However they are worded, all statements below give machine-learned estimates of the named method's results, not calculations or measurements. Some random noise has been added.

At the ML-HSE06 level, the pair dissociation energy (energy needed to split the neutral pair into isolated neutral defects) for an empty Ga lattice site immediately neighbouring a single Ca atom replacing Ga in zinc-blende GaSb is 1.7 eV.
Property: neutral complex binding energy; system: one Al atom in an interstitial position and the Sb-on-O substitution in adjacent positions in the zircon, ZrSiO4 lattice; ML-HSE06 value: 2.97 eV.
For P substituting for O directly beside an interstitial Mo atom in monoclinic HfO2 (remark: all defects neutral), ML-HSE06 gives the binding energy as 4.2 eV.
The ML-HSE06 value of the binding energy (cost of moving the two defects far apart, all species neutral) for the nearest-neighbour configuration of the W interstitial and Se substituting for O in BeO (P63mc) is about 0.7 eV.
Next is Br on the O sublattice paired with a single Ru atom replacing Si at nearest-neighbour distance in hafnon, HfSiO4 (remark: all defects neutral), where ML-HSE06 puts the defect-pair binding energy at 5.96 eV.
Our ML-HSE06 estimate of the defect binding energy (pair and separate parts all uncharged, positive means bound) for a vacancy left by a missing Ge atom in the first coordination shell of a single Y atom replacing Ge in rutile GeO2 is about 0.7 eV.
System: a single Au atom replacing B immediately neighbouring Cu on the B sublattice in cubic BN; functional: ML-HSE06; neutral-pair binding energy: 1.74 eV.
[ML-HSE06] The neutral complex binding energy for F on the P sublattice next to Si on the In sublattice in zinc-blende InP is about 0.2 eV.
The entry for Se occupying one As site next to an extra B atom between lattice sites in GaAs records the ML-HSE06 binding energy (energy released when two neutral defects form a neutral pair) as about 0.61 eV.
When a pair of adjacent defects in crystalline InGaZnO4, with Ga and Zn ordered in rows comprising the As_Zn substitutional defect and Cr substituting for In is treated with ML-HSE06, the defect-pair binding energy (all species neutral, positive for attraction) is 0.2 eV.
